Estimates, from a fitted model

For each compound: ML-estimated volume modulus [GPa]; ML-estimated highest optical phonon frequency [cm⁻¹]; ML-estimated Knoop hardness [gigapascals]; ML-estimated Hill shear modulus [GPa]
Sr2MnCu1.5S1.98N0.02O2: 77, 552, 3.72, 41.2
EuAlTlS3: 35.0, 437, 1.72, 17.9
In1.99Fe0.01Se3 [R-3c]: 41.2, 219, 1.92, 16.7
Li3TmH6: 42.3, 1383, 3.77, 41.9
SmBiO3 [C2/c]: 89, 604, 4.52, 43.2
Sr2BaCu2(BiO4)2: 74, 601, 4.59, 45.9
V2.81Ti0.19O4: 181, 673, 12.8, 78
CS13.58Se0.42: 9.6, 1369, 0.76, 5.4
Mg0.7Ni0.3O: 165, 528, 8.2, 114
Sr2S [R-3m]: 30.7, 193, 1.01, 12.0
Ge0.07Sn0.93Te: 37.7, 60.9, 0.62, 20.4
ZrMoCo: 176, 290, 8.1, 55
TmO2: 180, 789, 8.4, 80
Zn0.99Te0.01O: 141, 555, 4.45, 44.0
Ca5Si4: 53, 361, 4.06, 33.2
Si2CS [P63/mmc]: 46.3, 892, 9.0, 43.0
PtBi3: 72, 138, 2.16, 20.1
Cr2FeS0.06O3.94: 184, 679, 9.2, 66
Cd2SiS4: 47.4, 534, 2.39, 19.5
Lu2CrO6: 140, 900, 7.6, 50.0
Be22Fe: 134, 823, 10.7, 123
HfV2Se7: 38.1, 314, 2.00, 17.8
Ir0.6Os0.4: 375, 200, 4.31, 243
MgAg2H8S2O12: 40.1, 2945, 1.63, 15.4